Estimates, from a fitted model

For each compound: ML-estimated bandgap [eV]; ML-estimated rigidity modulus [gigapascals]; ML-estimated atomic volume [Å³]; ML-estimated heat of formation [eV per atom]; ML-estimated thermal conductivity k [W/(m K)]
Zn0.88Mn0.12S (F-43m), 3.48 30.0 19.93 -1.02 4.9
Cd0.55Zn0.45O, 2.85 41.6 12.46 -1.50 7.9
InBi2ClO4, 2.40 36.5 16.16 -1.51 2.1
Ca4NdNbS8, 2.04 29.7 23.1 -2.03 1.1
LiCaC2, 2.25 30.8 14.13 -0.21 7.7
In0.97K0.03Cl, 2.48 7.6 30.0 -0.93 0.59
EuGa4Cu3O12, 1.49 96 9.84 -1.82 5.1
SmP2GdO8 (I41/amd), 7.58 59 12.36 -3.37 4.8